These calculated values have been blurred a little, so none is exact

zinc blende InP, vacancy–C complex (V_In–C_P) / approximate hybrid DFT (HSE06) (remark: C_P–v_In(+3) can rearrange into a lower defect; C_P–v_In can rearrange into a lower defect; v_In(0) can rearrange into a lower defect; the host may rearrange around v_In(0); v_In can rearrange into a lower defect) / binding energy (positive if they attract) (C_P(-1) + v_In(0) + 4 h⁺ → C_P–v_In(+3)) 3.31 eV
diamond-cubic Ge [Fd-3m], Al-vacancy complex (V_Ge–Al_Ge) / approximate hybrid DFT (HSE06) (remark: Al_Ge–v_Ge(-2) may not be converged) / binding energy (positive if they attract) (Al_Ge(-1) + v_Ge(-1) → Al_Ge–v_Ge(-2)) 1.17 eV
c-Si, C–Bi complex (C_Si–Bi_Si) / approximate hybrid DFT (HSE06) / transition level above valence band (+1/0) 1 eV
ordered Hf0.5Zr0.5O2 [Pc], Si–N complex (Si_Hf–N_O), ordered alloy / approximate hybrid DFT (HSE06) (remark: N_O–Si_Hf(+7) may not be converged; N_O–Si_Hf(+5) has rearranged away from the named sites; N_O–Si_Hf(+5) may not be converged) / transition level above valence band (+7/+5) 0.75 eV
2H-WSe2, Mo–Cl complex (Mo_W–Cl_Se) / approximate hybrid DFT (HSE06) / binding energy (positive if they attract) (Cl_Se(+1) + Mo_W(0) → Cl_Se–Mo_W(+1)) 0.02 eV
zinc blende GaAs [F-43m], H–B complex (H_i–B_Ga) / approximate hybrid DFT (HSE06) / transition level above valence band (+1/0) 0.32 eV
monoclinic HfO2 [P2_1/c], Si–Sc complex (Si_Hf–Sc_Hf) / approximate hybrid DFT (HSE06) / binding energy (positive if they attract) (Sc_Hf(-1) + Si_Hf(-1) → Sc_Hf–Si_Hf(-2)) 0.36 eV
cubic Y2O3 [Ia-3], F on O's site next to Zr on Y's site / approximate hybrid DFT (HSE06) / transition level above valence band (-1/-2) 5.86 eV
ordered crystalline InGaZnO4 [P2/m], Pt diffusing interstitially, 2+ charge state / approximate DFT (r2SCAN) / migration barrier (along [0 1 0]) 2.11 eV
rhombohedral LaAlO3, H–vacancy complex (H_i–V_La) / approximate hybrid DFT (HSE06) (remark: v_La–H_i(-4) is lower with its parts further apart; at or just beyond a band edge in HSE06) / transition level above valence band (-2/-4) 5.55 eV
wurtzite GaN [P63mc], Ge on Ga's site next to Mn on Ga's site / approximate hybrid DFT (HSE06) / binding energy (positive if they attract) (Fermi level at mid-gap) 0.68 eV
β-Si3N4, vacancy–O complex (V_Si–O_N) / approximate hybrid DFT (HSE06) (remark: the host may rearrange around O_N–v_Si(0); O_N–v_Si can rearrange into a lower defect; v_Si can rearrange into a lower defect) / binding energy (positive if they attract) (O_N(+1) + v_Si(-1) → O_N–v_Si(0)) 2.67 eV
Cu2O [Pn-3m], Na migration by the interstitial mechanism, cuprite, charge +1 / approximate hybrid DFT (HSE06) / migration barrier (in all three dimensions) 0.31 eV
theta-Al2O3, vacancy–Hf complex (V_Al–Hf_Al) / approximate hybrid DFT (HSE06) / transition level below conduction band (-1/-2) 5.25 eV
diamond-cubic C [Fd-3m], Si diffusing interstitially, neutral charge state, unpaired electrons: 2 / approximate DFT (r2SCAN) (remark: If the spin changes on the way, to 0 unpaired electrons, the barrier in r2SCAN could be as low as 4.75 eV; If the spin changes on the way, to 0 unpaired electrons, the barrier in HSE06 could be as low as 4.83 eV, or lower if opposite spins part) / migration barrier (in all three dimensions) 6.53 eV
rock salt MgO, Ti–F complex (Ti_Mg–F_O) / approximate hybrid DFT (HSE06) / transition level above valence band (+3/+2) 2.29 eV
alpha-quartz SiO2, Sn–C complex (Sn_Si–C_O) / approximate hybrid DFT (HSE06) / binding energy (positive if they attract) (C_O(-1) + Sn_Si(0) → C_O–Sn_Si(-1)) 1.05 eV
c-In2O3, H–F complex (H_i–F_i) / approximate hybrid DFT (HSE06) (remark: F_i can rearrange into a lower defect) / binding energy (positive if they attract) (F_i(0) + H_i(+1) → F_i–H_i(+1)) 0.1 eV
hexagonal La2O3 [P-3m1], migration of the Be_La–V_La pair, 4- charge state / approximate hybrid DFT (HSE06) (remark: The guest and the vacancy have formal charges of one sign, so they may repel, and be kept together only by the definition) / migration barrier (within the (0 0 1) plane) 0.31 eV
zinc blende Si0.5Ge0.5, vacancy–Sb complex (V_Ge–Sb_Si), ordered alloy / approximate hybrid DFT (HSE06) (remark: Sb_Si–v_Ge(-1) can rearrange into a lower defect; Sb_Si–v_Ge(-2) can rearrange into a lower defect; Sb_Si–v_Ge can rearrange into a lower defect) / transition level above valence band (-1/-2) 0.95 eV
ZnSe [F-43m], C migration by the interstitial mechanism, zinc-blende, charge 0, unpaired electrons: 2 / approximate DFT (r2SCAN) (remark: If the spin changes on the way, to 0 unpaired electrons, the barrier in r2SCAN could be as low as 0.99 eV; If the spin changes on the way, to 0 unpaired electrons, the barrier in HSE06 could be as low as 0.88 eV; In r2SCAN, in the smaller cell, this record's own spin lies at only 0.86 eV at the highest saddle of the path with 0 unpaired electrons) / migration barrier (in all three dimensions) 1.42 eV
hafnon (HfSiO4), Si–B complex (Si_Hf–B_Si) / approximate hybrid DFT (HSE06) (remark: the host may rearrange around B_Si–Si_Hf(+2)) / transition level above valence band (+2/0) 0.72 eV
monoclinic ZrO2, Sc–C complex (Sc_Zr–C_O) / approximate hybrid DFT (HSE06) / transition level above valence band (+1/-3) 3.7 eV
cubic Sc2O3 [Ia-3], scandium–oxygen divacancy (V_Sc–V_O) / approximate hybrid DFT (HSE06) / binding energy (positive if they attract) (v_O(+2) + v_Sc(-3) → v_O–v_Sc(-1)) 2.23 eV